Task: estimate the ML-hybrid DFT (HSE06) result for a tetragonal CsAl5Sb4Te2(103) slab [I-4m2, No. 119] (from the bulk band edges).
Answer: IP 4.95 eV

Task: estimate the ML-DFT (r2SCAN) result for a monoclinic Sr3Ge2Sb4(21-1) slab [P2_1/c, No. 14].
Answer: IP 4.03 eV

Q: What does ML-r²SCAN+rVV10 give for Al(001)/NbC(001) (remark: this method failed a lab check)?
A: The work of separation (WoS) is 1.76 J m-2.

Q: What does ML-DFT (r2SCAN) give for trigonal SrNpMnVPdO10 [P-31c, No. 163]?
A: The K0 is 97 GPa.